Learned estimates of DFT results for real and hypothetical materials (not simulated directly)

Formula; Space group; Theory; Remark; Result
melt-quenched amorphous Sb₂₂P₅₅Te₂₃; -; ML-r²SCAN with HSE06's shift; "a learned potential made the glass; this method failed a lab check"; predicted optical band gap (Tauc) 0.57 eV
rhombohedral Al₂O₃(0001) on rhombohedral Bi₂Te₂Se(0001); -; ML-r²SCAN+rVV10 with HSE06 band edges; -; VBO (Al₂O₃ − Bi₂Te₂Se) -1.85 eV
Mg₃Tl₄Co₂F₁₄; F4̄3m; ML-HSE06 hybrid DFT; -; predicted electronic band gap 4.55 eV
TiSi₂(010) (C54 type)–Zn(0001) interface; -; ML-r²SCAN+rVV10; this method failed a lab check; work of interfacial separation per unit area 1.84 J/m2